Estimates from a network trained on simulations for real and hypothetical materials:

## CuNiCoSnS4 in P2_1, T/K = 300
ML-r2SCAN+rVV10 results
isotopically pure κph: 4.7 W/(m K)

## Si0.62Ti0.38O1.66N0.226 glass
ML-hybrid DFT (HSE06) results
remark: a learned potential made the glass
predicted band gap Eg including band-tail states: 3.51 eV

## crystalline Ti3Ir on a-Al2O3
ML-DFT (r2SCAN) results
remark: a learned potential made the glass; this method failed a lab check
eWF: 3.89 eV

## Sr2Ge7O16 in P-4b2
ML-DFT (r2SCAN) results
clamped-ion permittivity ε∞ computed with the r2SCAN functional: 3.16